Within ML-r2SCAN with hybrid band edges, the amorphous Sn0.9Sr0.1O1.9/GaN insulator-semiconductor interface (remark: a learned potential made the glass; this method failed a lab check) is found to have an electron injection barrier of -1.0 eV.